Properties predicted by machine learning for real and hypothetical materials (not calculations):

Within ML-r2SCAN meta-GGA, (ZrO<sub>2</sub>)<sub>0.677</sub>(CaO)<sub>0.247</sub>(La<sub>2</sub>O<sub>3</sub>)<sub>0.075</sub> glass (remark: a learned potential made the glass) is found to have an ε(0) of 21.4.